According to ML-r²SCAN, Ca2HfSnO6 (P1) (at 300 K) has an isotopically pure lattice thermal conductivity of 6.4 W/(m K).
According to ML-r²SCAN, Li2CaSnO4 (Pmn21) has an average lattice thermal conductivity κL at room temperature without isotope scattering (Boltzmann transport equation, r2SCAN) of 7.3 W/(m K).
According to ML-r²SCAN, SrSc2SiO6 (C2) (at 300 K) has an isotopically pure lattice thermal conductivity of 3.8 W/(m K).
According to ML-r²SCAN, Pd3TiI3O11 (C2) (temperature: 300) has an average lattice thermal conductivity κL at room temperature without isotope scattering (Boltzmann transport equation, r2SCAN) of 2.31 W/(m K).
According to ML-r2SCAN+U, orthorhombic HoFeO3 (evaluated at temperature T = 300 K) has an isotopically pure lattice thermal conductivity of 5.3 W/(m K).
At the ML-r²SCAN level, rhombohedral FrBa2Zn2F9 (R3m) (evaluated at temperature T = 300 K) shows an isotopically pure lattice thermal conductivity of 1.14 W/(m K).
At the ML-r²SCAN level, NiPd3O8 (P4332) (at 300 K) shows an isotopically pure lattice thermal conductivity of 58 W/(m K).
According to ML-r2SCAN+rVV10, Sc3BSe6 (P-1) has an average lattice thermal conductivity κL at room temperature without isotope scattering (Boltzmann transport equation, r2SCAN) of 2.09 W/(m K).
At the ML-r2SCAN+rVV10 level, monoclinic Sr2SnSe4 (P21/c) (evaluated at temperature T = 300 K) shows an isotopically pure lattice thermal conductivity of 0.56 W/(m K).
According to ML-r2SCAN+rVV10, cubic Sc3Cu3Bi4 (I-43d) has an average lattice thermal conductivity κL at room temperature without isotope scattering (Boltzmann transport equation, r2SCAN) of 1.80 W/(m K).
At the ML-r²SCAN level, triclinic CaBeB2O5 (P-1) (evaluated at temperature T = 300 K) shows an isotopically pure lattice thermal conductivity of 5.6 W/(m K).
According to ML-r²SCAN, CsH2PO4 (Fdd2) (at 300 K) has an isotopically pure lattice thermal conductivity of 1.03 W/(m K).
According to ML-r²SCAN, Sc3AlSe6 (Cmc21) has an average lattice thermal conductivity κL at room temperature without isotope scattering (Boltzmann transport equation, r2SCAN) of 1.78 W/(m K).
At the ML-r2SCAN+rVV10 level, hexagonal AlInTeO (P63mc) shows an average lattice thermal conductivity κL at room temperature without isotope scattering (Boltzmann transport equation, r2SCAN) of 5.2 W/(m K).
According to ML-r²SCAN, Ba2Bi3C2O8F5 (Pba2) (at 300 K) has an isotopically pure lattice thermal conductivity of 0.88 W/(m K).
At the ML-r²SCAN level, orthorhombic Rb3AgO2 (Ibam) (evaluated at temperature T = 300 K) shows an isotopically pure lattice thermal conductivity of 1.13 W/(m K).
According to ML-r2SCAN+U, rhombohedral ZnGe(BO3)2 (R-3) (evaluated at temperature T = 300 K) has an isotopically pure lattice thermal conductivity of 12.5 W/(m K).
According to ML-r²SCAN, CsMg2TaSe4 (Ama2) (temperature: 300) has an average lattice thermal conductivity κL at room temperature without isotope scattering (Boltzmann transport equation, r2SCAN) of 0.85 W/(m K).
At the ML-r²SCAN level, tetragonal Pr2Mn2O3Se2 (I4/mmm) shows an average lattice thermal conductivity κL at room temperature without isotope scattering (Boltzmann transport equation, r2SCAN) of 2.37 W/(m K).
According to ML-r2SCAN+U, monoclinic Cs2K4Ti2MoF21 (C2/c) (evaluated at temperature T = 300 K) has an isotopically pure lattice thermal conductivity of 0.49 W/(m K).
According to ML-r²SCAN, monoclinic Li2Mg3Zr6O16 (P21) has an average lattice thermal conductivity κL at room temperature without isotope scattering (Boltzmann transport equation, r2SCAN) of 4.1 W/(m K).
According to ML-r2SCAN+rVV10, monoclinic Fr3AlTe3 (P21/c) (evaluated at temperature T = 300 K) has an isotopically pure lattice thermal conductivity of 0.240 W/(m K).
At the ML-r2SCAN+rVV10 level, tetragonal Ag2HgSiSe4 (I-4) (temperature: 300) shows an average lattice thermal conductivity κL at room temperature without isotope scattering (Boltzmann transport equation, r2SCAN) of 0.249 W/(m K).
According to ML-r²SCAN, Zr2Pt2SnGe (Pm) (at 300 K) has an isotopically pure lattice thermal conductivity of 12.1 W/(m K).
At the ML-r²SCAN level, rhombohedral Rb2Al2Zn2Cl2O5 (R32) (evaluated at temperature T = 300 K) shows an isotopically pure lattice thermal conductivity of 1.57 W/(m K).
According to ML-r²SCAN, tetragonal SrZnI4 (I41/a) has an average lattice thermal conductivity κL at room temperature without isotope scattering (Boltzmann transport equation, r2SCAN) of 0.55 W/(m K).
According to ML-r2SCAN+U, rhombohedral CaFe2SnO6 (R3) (evaluated at temperature T = 300 K) has an isotopically pure lattice thermal conductivity of 7.7 W/(m K).
At the ML-r²SCAN level, Zn3Ga2SeS5 (R3) (at 300 K) shows an isotopically pure lattice thermal conductivity of 11.2 W/(m K).
According to ML-r²SCAN, triclinic RaSr2Ge3O9 (P-1) (evaluated at temperature T = 300 K) has an isotopically pure lattice thermal conductivity of 1.51 W/(m K).
According to ML-r²SCAN, tetragonal Al4FeSe9 (P-42m) (temperature: 300) has an average lattice thermal conductivity κL at room temperature without isotope scattering (Boltzmann transport equation, r2SCAN) of 3.9 W/(m K).
At the ML-r2SCAN+rVV10 level, Sr3(BO3)Sb (P63/mmc) shows an average lattice thermal conductivity κL at room temperature without isotope scattering (Boltzmann transport equation, r2SCAN) of 3.18 W/(m K).
At the ML-r²SCAN level, triclinic Ba2V2O7 (P-1) (evaluated at temperature T = 300 K) shows an isotopically pure lattice thermal conductivity of 1.11 W/(m K).